Surrogate-model predictions

According to ML-HSE06 hybrid DFT, Be on Ga's site next to interstitial Ga in wurtzite GaN (P63mc) has a binding energy (positive if they attract) (Fermi level at the valence band's top) of 3.78 eV. At the estimated HSE06 hybrid DFT level, Cl on C's site next to interstitial K in 3C-SiC (F-43m) shows a binding energy (positive if they attract) (between neutral defects) of 0.31 eV. According to ML-predicted HSE06 hybrid DFT, Ba on Si's site next to a vacancy of N in Si2N2O (Cmc21) (remark: shallow levels aren't counted) has a transition level above valence band (-2/-3) of 5.62 eV. According to surrogate HSE06 hybrid DFT, the Mg_Al-Fᵢ associate in alpha-Al₂O₃ has a binding energy (positive if they attract) (between neutral defects) of 1.11 eV. At the surrogate HSE06 hybrid DFT level, Nb on Al's site next to interstitial Co in wurtzite AlN (P63mc) shows a binding energy (positive if they attract) (Nb_Al(-1) + Co_i(-1) → Nb_Al–Co_i(-2)) of 1.36 eV. At the ML-predicted HSE06 hybrid DFT level, Fe on Hf's site next to interstitial F in HfO2 (Pca21) (remark: shallow levels aren't counted) shows a transition level above valence band (0/-1) of 1.34 eV. At the estimated HSE06 hybrid DFT level, the Si_Zr-Cᵢ associate in m-ZrO₂ shows a binding energy (positive if they attract) (Si_Zr(0) + C_i(0) → Si_Zr–C_i(0)) of 1.95 eV. According to ML-HSE06 hybrid DFT, the N_Si-Liᵢ associate in Si-I has a binding energy (positive if they attract) (N_Si(0) + Li_i(+1) → N_Si–Li_i(+1)) of 0.31 eV. At the ML-estimated HSE06 hybrid DFT level, the Cu_Si-Liᵢ associate in quartz (SiO₂) (P3₂21) (remark: shallow levels aren't counted) shows a transition level above valence band (+1/0) of 0.56 eV. At the ML-predicted r2SCAN meta-GGA level, silicon hopping between interstitial positions in β-Ga₂O₃ (C2/m) (q = 0) shows a migration barrier of 0.59 eV. At the ML-estimated HSE06 hybrid DFT level, the C_O-Ta_Sn associate in tetragonal rutile SnO₂ (remark: shallow levels aren't counted) shows a transition level above valence band (+3/0) of 2.14 eV.